Task: estimate the ML-r²SCAN result for trigonal BrH₂N₃Sr₆ [P-3m1].
Answer: r2SCAN high-frequency relative permittivity 4.8

Task: estimate the ML-r²SCAN+rVV10 with HSE06 band edges result for a chlorine substitutional on tellurium (Cl_Te) in hexagonal MoTe₂ [P-6m2] (at the chemical potential limit most favorable to the defect) (remark: further charges may be stable).
Answer: formation energy for E_F in the middle of the band gap 1.0 eV

Q: What does ML-r²SCAN+U give for triclinic O₆Sr₂TaTi [P-1]?
A: The heat of formation is -3.4 eV/atom.

Q: What does ML-r²SCAN+rVV10 give for triclinic C₁₀H₂₀As₄O₄S [P-1]?
A: The heat of formation is -0.3 eV/atom.

Q: What does ML-r²SCAN give for monoclinic C₂N₂Se₂Sr [C2/c]?
A: The m_h* is 2.2 m₀.

Q: What does ML-r²SCAN give for trigonal Al₂O₉WZn₃ [P-3m1] (evaluated at temperature T = 300 K)?
A: The isotopically pure lattice thermal conductivity is 4 W/m·K.

Q: What does ML-r²SCAN+U give for orthorhombic AsF₆Na₃(011) [Pna2₁] (from the bulk band edges)?
A: The VBM depth below vacuum is 6.5 eV.

Task: estimate the ML-r²SCAN result for monoclinic Co₅In₈Zn₃ [P2/m].
Answer: predicted band gap 0.0 eV

Task: estimate the ML model of a dielectric-dependent hybrid + spin-orbit coupling result for β-Al₀.₇₅In₀.₅Ga₀.₇₅O₃/β-Al₀.₂₅In₀.₂₅Ga₁.₅O₃, pseudomorphic on β-In₀.₂₅Ga₁.₇₅O₃(010) (remark: this method failed a lab check).
Answer: hole barrier from β-Al₀.₇₅In₀.₅Ga₀.₇₅O₃ into β-Al₀.₂₅In₀.₂₅Ga₁.₅O₃ 0.0 eV

Task: estimate the ML-r²SCAN result for copper dialuminide/boron phosphide (001).
Answer: specific interfacial energy 1.2 J m⁻²

Q: What does ML-r²SCAN give for orthorhombic InLi₃O₆Tl₂ [Pna2₁]?
A: The m_h* is 2.7 m₀.

Q: What does ML-r²SCAN+rVV10 give for Cu3Au(111) on BeO(11−20) (wurtzite structure) (remark: this method failed a lab check)?
A: The ideal work of separation (W_sep) is 0.6 J m⁻².

Task: estimate the ML-r²SCAN+rVV10 result for non-crystalline Hf₂₂.₃₃Al₁₇.₄₆Zr₀.₈₁O₃₃.₂₆N₂₆.₁₄ (remark: a learned potential made the glass).
Answer: modulus of elasticity in tension 168 GPa

Q: What does ML-r²SCAN+rVV10 give for the (001) surface of Y6Ta6Sn3Te5 [I41/amd]?
A: The work function is 3.7 eV.

Q: What does ML-r²SCAN give for FrRb2MnO4 [Immm]?
A: The m_h* is 8 m₀.

Q: What does ML-r²SCAN+rVV10 with HSE06 band edges give for P4/nmm Ba2OTe(001) on R-3m AgScO2(01-12), fit 2?
A: The hole barrier from Ba₂OTe into AgScO₂ is 1.1 eV.

Q: What does ML-r²SCAN+rVV10 give for the (0001) surface of RbHoSe2 [R-3m]?
A: The γ_surf is 0.6 J m⁻².

Q: What does ML-r²SCAN give for rhombohedral Ba₂O₃Rb₂(0001) [R-3m]?
A: The VBM depth below vacuum is 1.3 eV.

Task: estimate the ML-r²SCAN result for cubic GePdPtY [F-43m].
Answer: Drude plasma energy ħΩ_p 4.9 eV

Q: What does ML-r²SCAN give for the (101) surface of ErOsB2 [Pnma]?
A: The work function is 2.6 eV.

Task: estimate the ML-r²SCAN result for tetragonal AgGdNb₂SnTi [P4/nmm].
Answer: room-temperature resistivity 54 micro-ohm cm

Q: What does ML-r²SCAN give for RbNbO2F2 [P31m]?
A: The r2SCAN high-frequency relative permittivity is 3.0.

Task: estimate the ML-r²SCAN+rVV10 result for monoclinic Ba₂Cl₇Sc [P2₁].
Answer: m_h* 6 m₀

Task: estimate the ML-r²SCAN result for rhombohedral CoMn₃Sc₂ [R-3m].
Answer: modulus of elasticity in shear 61 GPa